Estimated by a model fitted to DFT

* wurtzite zinc monoxide (space group P6₃mc), lithium-chromium pair (Li_{Zn}–Crᵢ): ML-predicted HSE06 complex binding energy for (Li_{Zn}-Crᵢ)⁰ from Li_{Zn}⁻ + Crᵢ⁺ (isolated defects minus complex) 1.08 eV
* 3C-carborundum, chlorine-chlorine pair (Cl_{C}–Cl_{C}): ML-estimated HSE06 complex binding energy for (Cl_{C}-Cl_{C})⁶⁺ from Cl_{C}³⁺ + Cl_{C}³⁺ (isolated defects minus complex) -3.25 eV
* HfO2 (space group P21/c), Fe migration by the interstitial mechanism, monoclinic, charge 0: ML-predicted HSE06 migration barrier 2.35 eV
* wurtzite AlN (space group P63mc), Mn on Al's site next to interstitial N: ML-predicted HSE06 (remark: shallow levels aren't counted) (2-/-) level relative to the valence band maximum 3.85 eV
* monoclinic zirconium(IV) oxide (space group P2₁/c), barium replacing zirconium neighboring vanadium in an interstitial position: surrogate HSE06 (remark: shallow levels aren't counted) (-/0) level relative to the valence band maximum 3.62 eV
* GaP (space group F-43m), N migration by the interstitial mechanism, zinc-blende, charge -3: ML-predicted HSE06 migration barrier 1.57 eV
* Si2N2O (space group Cmc21), Re on Si's site next to S on N's site: ML-HSE06 complex binding energy for (Re_{Si}-S_{N})²⁺ from Re_{Si}⁺ + S_{N}⁺ (isolated defects minus complex) -0.54 eV
* zinc-blende aluminium arsenide, lanthanum-manganese pair (La_{Al}–Mnᵢ): surrogate HSE06 complex binding energy for neutral pair from neutral constituents (isolated defects minus complex) 0.17 eV
* alpha-gallium mononitride, yttrium-vacancy pair (Y_{Ga}–V_{N}): estimated HSE06 complex binding energy for (Y_{Ga}-V_{N})⁻ from Y_{Ga}⁰ + V_{N}⁻ (isolated defects minus complex) 0.94 eV
* β-trisilicon tetranitride, tin-hydrogen pair (Sn_{Si}–Hᵢ): ML-predicted HSE06 complex binding energy for Fermi energy at mid-gap (isolated defects minus complex) 0.14 eV
* hafnon (hafnium(IV) silicate), silver-aluminum pair (Ag_{Si}–Al_{Hf}): ML-HSE06 (remark: shallow levels aren't counted) (4-/3-) level's depth below the conduction band minimum 3.72 eV
* β-Ga2O3 (space group C2/m), As on O's site next to La on Ga's site: ML-predicted HSE06 complex binding energy for (As_{O}-La_{Ga})⁺ from As_{O}⁺ + La_{Ga}⁰ (isolated defects minus complex) 0.23 eV
* carbon (C) (space group Fd3̄m), aluminum-manganese pair (Al_{C}–Mnᵢ): ML-HSE06 (remark: shallow levels aren't counted) (+/2+) level's depth below the conduction band minimum 5.17 eV
* rhombohedral perovskite lanthanum aluminium oxide, vacancy-carbon pair (V_{La}–Cᵢ): surrogate HSE06 complex binding energy for (V_{La}-Cᵢ)⁴⁻ from V_{La}³⁻ + Cᵢ⁻ (isolated defects minus complex) 0.2 eV
* indium gallium zinc oxide (InGaZnO₄) (space group P2/m), sodium-rhenium pair (Na_{Zn}–Re_{Ga}), ordered alloy: ML-predicted HSE06 (remark: shallow levels aren't counted) (+/2+) level relative to the valence band maximum 2.12 eV
* theta-aluminum(III) oxide, gallium-nitrogen pair (Ga_{Al}–N_{O}): surrogate HSE06 complex binding energy for (Ga_{Al}-N_{O})⁺ from Ga_{Al}⁰ + N_{O}⁺ (isolated defects minus complex) 0.02 eV
* rock-salt magnesium monoxide, yttrium replacing magnesium neighboring vanadium in an interstitial position: estimated HSE06 complex binding energy for (Y_{Mg}-vanadiumᵢ)³⁺ from Y_{Mg}⁺ + vanadiumᵢ²⁺ (isolated defects minus complex) -0.84 eV
* HfZrO4 (space group Pc), Fe on Zr's site next to Li on Zr's site, an ordered alloy: ML-estimated HSE06 complex binding energy for Fermi energy at the conduction band edge (isolated defects minus complex) -1.08 eV
* hexagonal lanthanum sesquioxide (space group P3̄m1), tellurium-vacancy pair (Te_{O}–V_{La}): ML-predicted HSE06 complex binding energy for (Te_{O}-V_{La})⁵⁺ from Te_{O}⁶⁺ + V_{La}⁻ (isolated defects minus complex) 6.23 eV
* diamond-cubic elemental silicon, silicon-vacancy-assisted migration of silicon-site platinum, -2 charge state: ML-estimated r²SCAN migration barrier 1.58 eV
* Ge (space group Fd-3m), Br migration by the interstitial mechanism, diamond-cubic, charge -1: surrogate r²SCAN migration barrier 1.09 eV
* ZnSe (space group F-43m), W migration by the vacancy mechanism, zinc-blende, on Zn's site, paired with a vacancy of Zn, charge 0: ML-predicted r²SCAN migration barrier 1.88 eV
* tetragonal strontium titanium trioxide (space group I4/mcm), sulfur-yttrium pair (S_{O}–Y_{Ti}): estimated HSE06 complex binding energy for (S_{O}-Y_{Ti})⁻ from S_{O}⁰ + Y_{Ti}⁻ (isolated defects minus complex) -0.16 eV
* cuprite (red copper oxide), iron in an interstitial position neighboring vanadium in an interstitial position: ML-estimated HSE06 (remark: shallow levels aren't counted) (0/+) level relative to the valence band maximum 1.46 eV
* garnet Y₃Al₅O₁₂, Geᵢ migration, neutral: ML-predicted r²SCAN migration barrier 0.68 eV
* cubic diindium trioxide, calcium-molybdenum pair (Ca_{In}–Mo_{In}): estimated HSE06 complex binding energy for neutral pair from neutral constituents (isolated defects minus complex) 2.67 eV
* rutile germanium(IV) oxide, Hᵢ migration, -1 charge state: ML-estimated r²SCAN migration barrier 0.7 eV
* cassiterite (tin(IV) oxide), calcium-hydrogen pair (Ca_{Sn}–Hᵢ): ML-estimated HSE06 (remark: shallow levels aren't counted) (-/0) level's depth below the conduction band minimum 1.96 eV
* wurtzite beryllium monoxide, gallium-zirconium pair (Ga_{O}–Zr_{Be}): ML-predicted HSE06 complex binding energy for Fermi energy at mid-gap (isolated defects minus complex) 3.57 eV